Machine-learning estimates, not calculations

crystal, functional, remark, work of separation [J/m²]
Fm-3m ZrN(100) on Cmcm ScGe(111), ML-r2SCAN+rVV10, -, 1.91
TiN(001) bonded to La₂O₃(0001), ML-r2SCAN+rVV10, this method failed a lab check: a work of adhesion's change between two substrates, 1.02
Li₂S(110) [Fm3̄m]/Si(100) [Fd3̄m] interface, ML-r2SCAN+rVV10, -, 1.26
Pm-3m LuMg(110) on Fm-3m Pt(111), ML-r2SCAN+rVV10, -, 4.97
ZnGeAs₂(100) [I4̄2d]/HgF₂(100) [Fm3̄m] interface, ML-r2SCAN+rVV10, -, 2.01
Cu₁₅Si₄(100) [I4̄3d]/Pd₂B(010) [Pnnm] interface, ML-r2SCAN+rVV10, -, 2.94
MgBr₂(0001) [P3̄m1]/CdTe(100) [F4̄3m] interface, ML-r2SCAN+rVV10, -, 0.18
TaB₂(101̄2) [P6/mmm]/YP(100) [Fm3̄m] interface, ML-r2SCAN+rVV10, -, 2.01
OsP₂(010) [Pnnm]/Lu₂WO₆(001) [P2/c] interface, ML-r2SCAN+rVV10, -, 1.32
Pt(111) [Fm3̄m]/Y₂C(101̄4) [R3̄m] interface, ML-r2SCAN+rVV10, -, 4.04
Fm-3m ScAs(100) on Fm-3m Pt(110), ML-r2SCAN+rVV10, -, 3.01
CoAl(110) bonded to NiSi(011), ML-r2SCAN+rVV10, "this method has passed no lab check, and failed one on pairs that react", 3.58